Q: What does ML-r2SCAN+rVV10 give for Cs2MgS2 (Ibam)?
A: The mdh* is 3.3 m_e.

Task: estimate the ML-r2SCAN+rVV10 result for RuRbLiCl6 (R-3, no. 148).
Answer: mdh* 8 m_e

Q: What does ML-r2SCAN+U give for W2Mn2Sr3O11 (P1, no. 1)?
A: The mdh* is 8 m_e.

Task: estimate the ML-r2SCAN+rVV10 result for PuLi2Cs3Br9 (P-3m1, no. 164).
Answer: mdh* 3.7 m_e

Task: estimate the ML-r2SCAN+rVV10 result for KH7BrOF5 (P2_1/c, no. 14).
Answer: mdh* 19 m_e

Task: estimate the ML-r2SCAN+U result for CePb2KBr8 (P2/m, no. 10).
Answer: mdh* 18 m_e

Task: estimate the ML-r2SCAN+rVV10 result for CdZnRbBr5 (P-42_1m, no. 113).
Answer: mdh* 5 m_e

Q: What does ML-r2SCAN+rVV10 give for K4Ru2OBr10 (I4/mmm)?
A: The mdh* is 5 m_e.

Task: estimate the ML-r²SCAN result for NbTiSc3O9 (P2_1, no. 4).
Answer: mdh* 5 m_e

Task: estimate the ML-r2SCAN+U+rVV10 result for CdMgCl4 (R-3m, no. 166).
Answer: mdh* 8 m_e

Task: estimate the ML-r2SCAN+rVV10 result for SbPoBr (P3m1, no. 156).
Answer: mdh* 0.6 m_e

Q: What does ML-r2SCAN+U give for FeCs3F6 (P2_1, no. 4)?
A: The mdh* is 20 m_e.

Q: What does ML-r2SCAN+rVV10 give for C10H13NOSe (P-1)?
A: The mdh* is 8 m_e.

Q: What does ML-r²SCAN give for In2Li2SrRaF12 (P-1, no. 2)?
A: The mdh* is 19 m_e.

Task: estimate the ML-r2SCAN+rVV10 result for Na3I2Br (P-3m1, no. 164).
Answer: mdh* 4 m_e

Q: What does ML-r²SCAN give for Np2Th2O7 (Fd-3m, no. 227)?
A: The mdh* is 11 m_e.

Q: What does ML-r2SCAN+U give for CrTi5(PO4)6 (P1)?
A: The mdh* is 12 m_e.

Task: estimate the ML-r2SCAN+rVV10 result for Np3SI3Br4 (P3m1, no. 156).
Answer: mdh* 10 m_e

Task: estimate the ML-r²SCAN result for AlBe2AgTe4 (P-1, no. 2).
Answer: mdh* 0.9 m_e

Task: estimate the ML-r2SCAN+U result for NiFr2F4 (I4/mmm, no. 139).
Answer: mdh* 15 m_e

Q: What does ML-r²SCAN give for Sr2OCl2 (Ibam, no. 72)?
A: The mdh* is 8 m_e.

Q: What does ML-r²SCAN give for ZrV(PO4)3 (R3c)?
A: The mdh* is 9 m_e.

Q: What does ML-r2SCAN+rVV10 give for K2TeCl4 (I4/mmm, no. 139)?
A: The mdh* is 12 m_e.

Task: estimate the ML-r2SCAN+rVV10 result for K2PBr3F2 (P-1).
Answer: mdh* 3.9 m_e